Estimates for ideal, clean interfaces

We ran ML-predicted r2SCAN+rVV10 on SrS(100) (Fm-3m) covered by Co<sub>2</sub>Al<sub>9</sub>(001) (P2<sub>1</sub>/c) (remark: this method failed a lab check: work of separation) and found that its work per unit area to separate the interface into two free surfaces is 0.98 J/m².